AlCdGaHgAs2S2 (P1) by ML-r2SCAN+rVV10 -> lattice vibrational free energy at 100 K 29 meV/atom